Estimated by a model fitted to DFT

[estimated HSE06] wurtzite ZnO (P63mc), Re on Zn's site next to interstitial vanadium (V, which isn't a vacancy): binding energy (positive means attraction) for neutral defects = 0.08 eV
[estimated HSE06] boron nitride (BN) (F-43m, No. 216), nearest-neighbor C(N)–Ga(B) pair: binding energy (positive means attraction) for C(N)⁻ + Ga(B)⁰ ⇌ (C(N)-Ga(B))⁻ = -0.31 eV